Estimated by a model fitted to DFT

* Im-3m Nb(110) on Im-3m Li(100): ML-predicted r²SCAN+rVV10 work of separation W_sep 1.7 J m-2
* NdMg2 (111) [Fd-3m] deposited on Tl (10-11) [P6_3/mmc]: ML-predicted r²SCAN+rVV10 work of separation W_sep 1.5 J m-2
* FeP2 (101) [Pnnm] deposited on LaSF (001) [P4/nmm]: ML-predicted r²SCAN+rVV10 work of separation W_sep 1.2 J m-2
* Cmcm CaSO4(100) on R-3 CrI3(0001): ML-predicted r²SCAN+rVV10 work of separation W_sep 0.2 J m-2